ML-r2SCAN+rVV10 gives ZnHg2Se3 (Cc) a mean sound speed of 1.69 km/s.